Task: estimate the ML-r2SCAN+rVV10 result for 2L-SnI4O12 (remark: this method failed a lab check).
Answer: work of separation 0.732 J/m²

Task: estimate the ML-r2SCAN+rVV10 result for bilayer As2SO6 (remark: this method failed a lab check).
Answer: work of separation 0.315 J/m²

Q: What does ML-r2SCAN+rVV10 give for bilayer TiBr2 (remark: this method failed a lab check)?
A: The work of separation is 0.201 J/m².

Task: estimate the ML-r2SCAN+rVV10 result for 2L-WCu2Te4 (remark: this method failed a lab check).
Answer: work of separation 0.338 J/m²

Q: What does ML-r2SCAN+rVV10 give for the BiCl3 bilayer (space group No. 12) (remark: this method failed a lab check)?
A: The work of separation is 0.192 J/m².

Task: estimate the ML-r2SCAN+rVV10 result for 2L-ZrI2 (remark: this method failed a lab check).
Answer: work of separation 0.250 J/m²

Q: What does ML-r2SCAN+rVV10 give for 2L-ScTeS3 (remark: this method failed a lab check)?
A: The work of separation is 0.314 J/m².

Task: estimate the ML-r2SCAN+rVV10 result for 2L-ZrNI (remark: this method failed a lab check).
Answer: work of separation 0.261 J/m²

Task: estimate the ML-r2SCAN+rVV10 result for 2L-SiOCl2 (remark: this method failed a lab check).
Answer: work of separation 0.139 J/m²

Q: What does ML-r2SCAN+rVV10 give for bilayer CoSb2O3Cl2 (remark: this method failed a lab check)?
A: The work of separation is 0.301 J/m².

Task: estimate the ML-r2SCAN+rVV10 result for 2L-As2S3 (remark: this method failed a lab check).
Answer: work of separation 0.261 J/m²

Task: estimate the ML-r2SCAN+rVV10 result for 2L-Bi2SeS2 (remark: this method failed a lab check).
Answer: work of separation 0.273 J/m²

Task: estimate the ML-r2SCAN+rVV10 result for 2L-Pb2Bi2S5 (remark: this method failed a lab check).
Answer: work of separation 0.286 J/m²

Task: estimate the ML-r2SCAN+rVV10 result for bilayer ZnSiO3(H2O) (remark: this method failed a lab check).
Answer: work of separation 0.382 J/m²

Task: estimate the ML-r2SCAN+rVV10 result for 2L-CaCl2O4 (remark: this method failed a lab check).
Answer: work of separation 0.309 J/m²

Task: estimate the ML-r2SCAN+rVV10 result for 2L-TiOBr2 (remark: this method failed a lab check).
Answer: work of separation 0.213 J/m²